Read every value below as a machine-learned estimate of what the stated method would give, not as a calculation or measurement. Some random noise has been added.

ML-estimated HSE06 pairing energy (isolated neutral defects minus neutral pair, positive if bound) for a pair of adjacent defects in monolayer WSe2 comprising one N atom in place of a host Se atom and a single B adatom: 1.7 eV.
Method: ML-estimated HSE06; property: neutral-pair binding energy; structure: substitutional Ru on the Si site adjacent to the Hf interstitial in SiGe, ordered as zinc blende (the real alloy is random); value: 2.3 eV.
We consider Pt(001) bonded to Fe2P-type Pd2Si(11-21) with Zr at an areal density of 4.7 nm^-2 in between (remark: not checked against measurements), for which the ML-estimated r2SCAN interfacial work of separation is about 2.74 J/m2.
ML-estimated HSE06 | a pair of adjacent defects in zinc-blende ZnS comprising Au at a site normally held by Zn and the La_Zn substitutional defect | neutral-state binding energy | 3.5 eV
Density functional theory with ML-estimated r2SCAN puts the dopant segregation energy (best interface site relative to the semiconductor interior, negative if the interface is preferred) for the Ru interstitial at the boundary between Si(001) and a film of Sc3Si5 (remark: an idealized interface) at -1.94 eV.
The impurity-modified work of separation obtained with ML-estimated r2SCAN+rVV10 for MgAl2O4(001) (spinel structure) covered first with a sheet density of 3.1e14 H atoms per cm² and then with Ta(110) (remark: this method failed a lab check: a work of adhesion's change between two substrates) is about 0.80 J/m2.
Q: What is the ML-estimated HSE06 binding energy of the added interstitial for the complex formed when an extra Hf atom between lattice sites joins a monovacancy with four Be substituted in its first shell in silicon (remark: all defects neutral)? A: 2.3 eV.
Going by ML-estimated r2SCAN, the impurity-modified work of separation for an overlayer of Au(111) on Ni2Si(210) (Co2Si structure) with B impurities at 6.4e14 cm⁻² at the buried interface (remark: not checked against measurements) should be 2.1 J/m².
Applied to Bi at a site normally held by Si at the Si(001) face beneath a layer of ZrVSi (remark: an idealized interface), ML-estimated r2SCAN gives the best-site segregation energy as -1.0 eV.
